Rough figures, taken from calculations and perturbed at random

Crystal	Space group	Case	Functional	Remark	Result
α-Al2O3	-	single Si atom replacing Al adjacent to the C-on-O substitution	approximate HSE06	-	energy released by the reaction C_O(0) + Si_Al(+1) → C_O–Si_Al(+1) 0.95 eV
polar orthorhombic HfO2	Pca21	Sr_Hf-V_O complex	approximate HSE06	-	distance of the -1/-2 level below the conduction band 1.38 eV
bixbyite Y2O3	-	Ru_i^+1, unpaired electrons: 1	approximate HSE06	If the spin changes on the way, to 3 unpaired electrons, the barrier in r2SCAN could be as low as 2.10 eV; If the spin changes on the way, to 3 unpaired electrons, the barrier in HSE06 could be as low as 2.14 eV	rate-limiting migration barrier (in all three dimensions) 2.33 eV
AlAs	F-43m	K atom at an interstitial site in charge state +1, zinc-blende	approximate HSE06	-	migration enthalpy (in all three dimensions) 1.08 eV
alpha-quartz SiO2	P3221	complex of carbon in place of one silicon atom and magnesium substituting for silicon	approximate HSE06	C_Si–Mg_Si can rearrange into a lower defect; the host may rearrange around Mg_Si(0)	binding energy (positive if they attract) (C_Si(0) + Mg_Si(0) → C_Si–Mg_Si(0)) 1.13 eV
alpha-GaN	-	Si_Ga substitution beside substitutional oxygen on the nitrogen sublattice	approximate HSE06	-	binding energy evaluated at the valence band's top -0.55 eV
zircon, ZrSiO4	-	La substituting for Zr paired with a N_O substitution	approximate HSE06	-	E_C − ε(0/-1) 4.35 eV
MgO	Fm-3m	mobile interstitial Co in charge state 0, rock-salt, unpaired electrons: 1	approximate HSE06	-	hopping barrier for long-range diffusion (in all three dimensions) 0.56 eV
sinoite (Si2N2O)	-	nearest-neighbor pair of C substituting for N and a B atom occupying a Si site	approximate HSE06	B_Si–C_N(+2) has rearranged away from the named sites; the host may rearrange around B_Si–C_N(+2); B_Si–C_N can rearrange into a lower defect	binding energy (Fermi level at the valence band's top) 2.62 eV
BN	-	Pd_int in charge state +2, zinc-blende, unpaired electrons: 2	approximate r2SCAN	If the spin changes on the way, to 0 unpaired electrons, the barrier in r2SCAN could be as low as 2.29 eV; In HSE06 the form with 0 unpaired electrons is 0.10 eV lower, and its own barrier is 2.36 eV	migration barrier (in all three dimensions) 2.25 eV
diamond cubic Si	Fd-3m	nearest-neighbor pair of a C_i interstitial and bismuth in place of one silicon atom	approximate HSE06	-	binding energy of the pair in charge state +1 0.73 eV
InGaZnO4	P2/m	Sn substituting for Ga and the F_O substitutional defect side by side, an ordered alloy	approximate HSE06	-	pair binding energy for a Fermi level at the conduction band's bottom -0.58 eV
rutile GeO2	-	-4 state of Ti_Ge + V_Ge complex	approximate HSE06	-	hopping barrier for long-range diffusion (along [0 0 1]) 3.68 eV
tetragonal tin monoxide	-	diffusion of interstitial vanadium, charge state +3	approximate HSE	The search reached its limit of time before it had tried every likely hop, so a lower path is likelier than usual; r2SCAN's barrier changed by +0.93 eV from the smaller supercell to the larger, so it may not be converged in the cell's size; The lowest form's or the saddle's largest moves, in the smaller cell and then in HSE06, add up to over 0.8 Å, so HSE06's value is less sure	migration barrier (within the (0 0 1) plane) 1.77 eV
zinc-blende InP	F-43m	nearest-neighbor pair of Zn at an In site and substitutional Mg on the In sublattice	approximate HSE06	-	binding energy in the neutral charge state -0.33 eV
monoclinic Ga2O3	-	Li_Ga-Sn_Ga pair	approximate HSE06	-	0/-1 level relative to the VBM 0.97 eV